# Output of a DFT surrogate for known or invented materials (not simulated directly)

[ML-HSE06 hybrid DFT] monoclinic VSrSi₂O₆ (C2/c): formation energy = -2.97 eV/atom